Estimated by a model fitted to DFT

estimated r2SCAN+rVV10 predicts that scheelite-type HfGeO₄(001) with a Ca(001) overlayer (remark: this method failed a lab check: a work of adhesion's change between two substrates) has a work of separation W_sep of 2.81 J m⁻².
estimated r2SCAN+rVV10 predicts that the P6₃/mmc Mg(101̄0)/P6₄22 TaSi₂(0001) interface has a work of separation W_sep of 2.08 J m⁻².
estimated r2SCAN+rVV10 gives I-4 Ni3P(100) on Pm-3m CsBr(110) (remark: this method failed a lab check: work of separation) a work of separation W_sep of 0.56 J m⁻².
estimated r2SCAN+rVV10 predicts that Pm-3m BaNbO3(110) on P4/nmm BiOBr(001) (remark: this method failed a lab check: work of separation) has a work of separation W_sep of 0.73 J m⁻².
estimated r2SCAN+rVV10 predicts that Fm-3m NdTe(100) on Fm-3m VN(100) has a work of separation W_sep of 1.21 J m⁻².
estimated r2SCAN+rVV10 predicts that the P6₃/mmc Ti₂GaC(0001)/P6₃/mmc Ru(101̄1) interface has a work of separation W_sep of 6 J m⁻².
estimated r2SCAN+rVV10 predicts that the Pnma SrCO₃(101)/Fm3̄m BaSe(100) interface has a work of separation W_sep of 0.4 J m⁻².
estimated r2SCAN+rVV10 gives the P6₃/mmc Ti₂AlN(0001)/I4̄2d CuGaS₂(101) interface (remark: this method failed a lab check: work of separation) a work of separation W_sep of 3.26 J m⁻².
estimated r2SCAN+rVV10 predicts that the Fm3̄m NiSi₂(110)/Fd3̄m Si(110) interface (remark: this method failed a lab check: work of separation) has a work of separation W_sep of 2.52 J m⁻².
estimated r2SCAN+rVV10 predicts that the P6₃/mmc Nb₂AlC(0001)/Imm2 Cu₂GeTe₃(101) interface has a work of separation W_sep of 3.06 J m⁻².
estimated r2SCAN+rVV10 gives Fm-3m NaCl(100) on I-4m2 KGa3(112) a work of separation W_sep of 0.28 J m⁻².
estimated r2SCAN+rVV10 gives the R3̄m CaCN₂(011̄2)/Fm3̄m KCl(110) interface a work of separation W_sep of 0.35 J m⁻².
estimated r2SCAN+rVV10 gives the P6₃/mmc Tc(101̄0)/Pnma PtSi(100) interface a work of separation W_sep of 3.84 J m⁻².
estimated r2SCAN+rVV10 predicts that the P6₃/mmc Ti₂InN(0001)/P6/mmm NbAu₂(101̄1) interface has a work of separation W_sep of 4.56 J m⁻².
estimated r2SCAN+rVV10 predicts that the Im3̄m Fe(100)/I4̄ ZnAl₂Se₄(001) interface (remark: this method failed a lab check: work of separation) has a work of separation W_sep of 1.35 J m⁻².
estimated r2SCAN+rVV10 gives the P4/nmm HfSiS(001)/P6₃/mmc MoTe₂(0001) interface (remark: this method failed a lab check: work of separation) a work of separation W_sep of 0.31 J m⁻².